Estimates from a network trained on simulations for known or invented materials

We ran ML-r²SCAN with HSE06's shift on amorphous hafnium silicon sodium aluminum oxide (Hf0.64Si0.18Na0.12Al0.06O1.79) (remark: a learned potential made the glass; this method failed a lab check) and found that its estimated optical band gap (Tauc) is 5.72 eV.

When Ta5Al3 [Cmmm] is calculated with ML-DFT (r2SCAN), the bare plasma frequency ωpl is 3.60 eV.

When C12H11NO6 [P-1] is calculated with ML-r²SCAN+rVV10, the valence-band hole effective mass is 9.6 mₑ.

When V2AlC on an AlN(000-1) substrate is calculated with ML-r²SCAN with HSE06 band edges (remark: this method failed a lab check), the barrier height ΦBn is 1.83 eV.

When tetragonal AgRuO4(001) [No. 88] is calculated with an ML model of the study of adsorption in HSE06+D4 (starting from r²SCAN's structures), the OH adsorption energy (HSE06+D4) is 1.83 eV.

We ran ML-DFT (r2SCAN) on TiPd2Sb [P4/mmm] and found that its bulk elastic modulus is 142 GPa.

When amorphous Mo42Si33Al25 oxide is calculated with ML-r²SCAN with HSE06's shift (remark: a learned potential made the glass; this method failed a lab check), the estimated optical band gap (Tauc) is 4.28 eV.

We ran an ML model of the study of adsorption in HSE06 (starting from r²SCAN's structures) on monoclinic Mg5Cu2Sn6Pd4(100) [No. 12] and found that its OH adsorption energy (HSE06) is -0.94 eV.

When trigonal Pu2N2Se [No. 164] is calculated with ML-DFT (r2SCAN), the electron-phonon resistivity at 300 K is 81 μΩ-cm.

When tetragonal CsBa2GeO4F(110) [No. 140] is calculated with ML-DFT (r2SCAN), the surface energy γ is 0.60 J/m².

We ran ML-DFT (r2SCAN) on a single zinc impurity atom in bcc tungsten and found that its enthalpy of solution from the pure element is 1.23 eV.

When amorphous silicon lanthanum aluminum oxide (Si0.47La0.34Al0.19O1.735) is calculated with an ML model of a learned potential, the density is 3.92 g/cm3.

When the SrZrxTi1−xO3 (x = 0.25)/PbHfO3 heterojunction, (001) orientation, at the in-plane lattice constant of KTa0.5Nb0.5O3 is calculated with an ML model of a dielectric-dependent hybrid with spin–orbit coupling (remark: this method failed a lab check), the VBO (SrZr0.25Ti0.75O3 − PbHfO3) is -0.73 eV.

When a neutral vacant lithium site (VLi) in tetragonal Li9CeTe6 [No. 87] (at the Li-rich extreme) is calculated with ML-r²SCAN+rVV10, the formation energy is 1.78 eV.

When K2HgZrO3S [Pm] is calculated with ML-DFT (r2SCAN), the E_f is -2.05 eV per atom.

When monoclinic Ca5(BO3)3F [No. 8] is calculated with ML-DFT (r2SCAN), the bulk elastic modulus is 95 GPa.